Surrogate-model predictions

| formula | functional | remark | work of separation [J/m²] |
|---|---|---|---|
| Ru(10-10)/Ta2N(10-10) interface | surrogate r²SCAN+rVV10 | - | 4.9 |
| Im-3m K(100) on Fm-3m SrS(100) | surrogate r²SCAN+rVV10 | this method failed a lab check: work of separation | 0.2 |
| GaSe(0001) [P63/mmc]/AlAsO4(0001) interface | surrogate r²SCAN+rVV10 | - | 0.3 |
| La(001) bonded to W-terminated CuAl2-type W2B(001) | surrogate r²SCAN+rVV10 | this method has passed no lab check, and failed one on pairs that react | 3 |
| tetragonal MoO2(001)/Mo3Si(100) interface | surrogate r²SCAN+rVV10 | - | 3.4 |
| hexagonal GaN(10-10)/ZnGa2S4(100) interface | surrogate r²SCAN+rVV10 | - | 0.4 |
| SrPd5(11-21)/Nb(110) interface | surrogate r²SCAN+rVV10 | - | 4 |
| Rh(111)/ScBO3(10-11) interface | surrogate r²SCAN+rVV10 | this method failed a lab check: work of separation | 0.8 |